melt-quenched amorphous Ni54Co25B21
functional: ML-DFT-r2SCAN
remark: a learned potential made the glass; the modulus is about 15% above a fully relaxed glass's
tensile modulus: 146 GPa

SrPt2Bi4 (P42/mnm), (101) surface
functional: ML-DFT-PBEsol
work function φ: 3.81 eV

Sr2GeS3 (Cmc21), temperature: 300
functional: ML-r2SCAN+rVV10
isotope-pure κph at T = 300 K, averaged over directions (BTE, r2SCAN): 1.65 W m⁻¹ K⁻¹

melt-quenched amorphous Zr68Si15W12Cu5
functional: ML-DFT-r2SCAN
remark: a learned potential made the glass; the modulus is about 15% above a fully relaxed glass's
tensile modulus: 99 GPa

Sr2LaNbN4 (Pmn21, orthorhombic)
functional: ML-DFT-r2SCAN
static dielectric constant: 13.4

FrLu3F10 (P3m1, trigonal)
functional: ML-DFT-r2SCAN
modulus of rigidity: 34.9 GPa

Pd, single tin impurity atom
functional: ML-DFT-r2SCAN
enthalpy of dissolution of the solute from its elemental form: -2.04 eV

Cd2Fe2O5 (Ima2, orthorhombic), lithium at the cadmium position (Li_{Cd})
functional: ML-DD-RSH-CAM
remark: further charges may be stable
(-/0) defect level above the top of the valence band: 1.01 eV

WFeCo2 (011) (Ama2, orthorhombic)
functional: ML-DFT-r2SCAN
work function φ: 4.55 eV

1L-GaS/TaSe2 interface
functional: ML-r2SCAN+rVV10
unrelaxed separation energy per unit area: 0.25 J/m^2

monolayer MoTe2 on Pb(110)
functional: ML-r2SCAN+rVV10 with HSE06 band edges
remark: this method failed a lab check
n-SBH: 0.42 eV

glassy 81ZnO–12.5Al2O3–6.5Ga2O3 (mol%)
functional: ML-r2SCAN+rVV10
remark: a learned potential made the glass
tensile modulus: 97 GPa

Al0.9Ta0.1O1.16N0.29 on top of 1L-WS2
functional: ML-r2SCAN with hybrid band edges
remark: a learned potential made the glass; this method failed a lab check
conduction-edge offset (Al0.9Ta0.1O1.16N0.29 relative to WS2): 1.62 eV

glassy P38Ge26Se36
functional: ML-r2SCAN with HSE06's shift
remark: a learned potential made the glass; this method failed a lab check
predicted Tauc band gap: 1.14 eV

K3AgHgSb2 (Pc, monoclinic)
functional: ML-DFT-r2SCAN
enthalpy of formation: -0.47 eV per atom

MgPd on GaN(10-10)
functional: ML-DFT-r2SCAN
interfacial energy: 1.30 J/m^2

Os2TiH (Fm-3m)
functional: ML-DFT-r2SCAN
predicted bandgap: 0.00 eV

glassy Al25S75
functional: ML-r2SCAN with HSE06's shift
remark: a learned potential made the glass; this method failed a lab check
predicted Tauc band gap: 2.63 eV

Rb3La3Te2Se4 (P-3m1, trigonal)
functional: ML-DFT-r2SCAN
electronic contribution to the dielectric constant from r2SCAN: 5.11

interface of In0.3125Ga0.6875As0.75Sb0.25 with In0.6875Al0.3125As0.75P0.25, pseudomorphic on InP(001)
functional: ML-HSE06 with spin–orbit coupling
remark: this method failed a lab check
conduction band lineup (In0.6875Al0.3125As0.75P0.25 measured from In0.3125Ga0.6875As0.75Sb0.25): 0.23 eV

Ag2C2 (Cmce, orthorhombic)
functional: ML-DFT-r2SCAN
predicted bandgap: 0.19 eV

C10H9BrN2O3 (P-1, triclinic), magnesium at the nitrogen position (Mg_{N}), in the growth that favours it most
functional: ML-r2SCAN with HSE06 band edges
remark: further charges may be stable
defect formation energy E^f for a mid-gap Fermi level: 3.52 eV

Pd (111) on top of ZnF2 (110)
functional: ML-r2SCAN+rVV10
remark: this method failed a lab check
work of interfacial separation per unit area: 0.71 J/m^2

Hf0.8Mg0.2S1.1N0.47 on top of GaN
functional: ML-r2SCAN with hybrid band edges
remark: a learned potential made the glass; this method failed a lab check
conduction-edge offset (Hf0.8Mg0.2S1.1N0.47 relative to GaN): 0.78 eV